Machine-learned estimates follow: all values approximate what the named method would give, and none is a calculation or measurement. Some random noise has been added.

Note on Sn(100)/LaGaO3(120) with S at 4.1 atoms per nm² between film and substrate (remark: not checked against measurements): work of separation after relaxation with surrogate r2SCAN is 0.2 J/m2.
Q: What is the surrogate r2SCAN relaxed adhesion energy (work per area to split the interface, minimized over which surface keeps the impurity) for NaTaO3(120) covered first with O at 6.8 atoms per nm² and then with Pd(001) (remark: not checked against measurements)? A: about 0.6 J/m2.
The surrogate r2SCAN+rVV10 data give the relaxed work of separation for the interface between Al(111) and LaB6(111) containing O at 2/3 monolayer coverage (remark: this method has passed no lab check, and failed one on pairs that react) as 0.6 J/m2.
In this work, the work of separation (relaxed separated slabs minus the joined interface, per unit area, with the impurity on its preferred side) for N-terminated tungsten carbide-structured TaN(0001) coated with Na(110), with a sheet density of 5.6e14 O atoms per cm² at the boundary (remark: this method has passed no lab check, and failed one on pairs that react) at the surrogate r2SCAN+rVV10 level is 0.5 J/m2.
According to surrogate r2SCAN+rVV10, the relaxed separation energy per unit area for the Fe(110)/NaCl(110) interface after the addition of a sheet density of 6.1e14 Al atoms per cm² (remark: this method failed a lab check: a work of adhesion's change between two substrates) equals 0.5 J/m2.
With surrogate r2SCAN, the relaxed film-substrate work of separation for Re(0001) on Mo2C(111) with 13.3 atoms of Cl per square nanometre between them (remark: not checked against measurements) is 1.9 J/m2.
Property: work of separation (relaxed separated slabs minus the joined interface, per unit area, with the impurity on its preferred side); system: an interface holding S at 0.86 monolayer coverage between CuPd(110) and tetragonal zirconia-structured HfO2(101) (remark: this method failed a lab check: a work of adhesion's change between two substrates); surrogate r2SCAN+rVV10 value: 0.6 J/m2.
Using surrogate r2SCAN+rVV10, we find that the relaxed film-substrate work of separation for MgB2(10-11) covered first with Cl at an areal density of 7.4 nm^-2 and then with Cu(001) (remark: this method has passed no lab check, and failed one on pairs that react) is about 0.5 J/m2.
Modelling a film of Pt(111) on MgGa2O4(001) with 1.0e15 F atoms per square centimetre at the interface (remark: not checked against measurements) with surrogate r2SCAN, one finds that the film-substrate work of separation (including relaxation, with the impurity remaining on the surface where it is more stable) is 0.48 J/m2.
Next is a film of Cr(110) on Y2O3(110) with Mn at 0.58 monolayer coverage at the interface (remark: not checked against measurements), where surrogate r2SCAN puts the relaxed adhesion energy (work per area to split the interface, minimized over which surface keeps the impurity) at 2.31 J/m2.
For the relaxed work of adhesion for CoAl(110) in contact with Hf-terminated HfB2(0001) across an interface containing an amount of N equivalent to 1/2 ML (remark: not checked against measurements), the surrogate r2SCAN value is about 2.67 J/m2.
